{"formula": "Tc2Os3C", "sg": "P-6m2", "case": "(0001) surface", "xc": "ML-RPBE", "adsorption energy of CO calculated with the RPBE functional [eV]": -1.84}
{"formula": "Pu2O2Se", "sg": "P-3m1, no. 164", "case": "(01-11)-oriented surface", "xc": "ML-RPBE", "RPBE adsorption energy of O [eV]": 0.16}
{"formula": "Ag2CdGeTeS3", "sg": "Cm, no. 8", "case": "(010)-oriented surface", "xc": "an ML model of the study of adsorption in HSE06+D4 (starting from r2SCAN's structures)", "H adsorption energy (HSE06+D4) [eV]": 0.75}
{"formula": "In2Ti5O11", "sg": "P-3m1", "case": "(01-11) surface", "xc": "ML-RPBE", "RPBE adsorption energy of H [eV]": 0.26}
{"formula": "Sc3Zn2Pd8S3", "sg": "R-3m, no. 166", "case": "(11-20)-oriented surface", "xc": "ML-RPBE", "adsorption energy of CH3 calculated with the RPBE functional [eV]": 0.63}
{"formula": "ScTi3Al2Ni4", "sg": "P63mc", "case": "(10-12) surface", "xc": "ML-RPBE", "adsorption energy of CO calculated with the RPBE functional [eV]": -2.16}
{"formula": "YNiRu2C", "sg": "P4/mmm, no. 123", "case": "(110)-oriented surface", "xc": "ML-RPBE", "RPBE adsorption energy of N [eV]": -1.13}
{"formula": "Ca2Rh3Hf5", "sg": "Ibam, no. 72", "case": "(101)-oriented surface", "xc": "ML-r²SCAN", "energy of hydrogen adsorption with the regularized-restored SCAN (r²SCAN) functional [eV]": -1.02}
{"formula": "TiNi4Pt", "sg": "F-43m, no. 216", "case": "(110)-oriented surface", "xc": "ML-RPBE", "RPBE adsorption energy of N [eV]": -0.65}
{"formula": "Ca2Pt4Ge3Sb", "sg": "P-4m2", "case": "(001) surface", "xc": "ML-RPBE", "RPBE adsorption energy of H [eV]": -0.08}
{"formula": "BaV2Zn5Au6O14", "sg": "P1, no. 1", "case": "(001)-oriented surface", "xc": "an ML model of the study of adsorption in HSE06 (starting from r2SCAN's structures)", "ΔE_ads(OH) at the HSE06 level [eV]": 1.28}
{"formula": "LaPd6SnSe4S4", "sg": "P2/m, no. 10", "case": "(12-1)-oriented surface", "xc": "ML-RPBE", "RPBE adsorption energy of O [eV]": 0.97}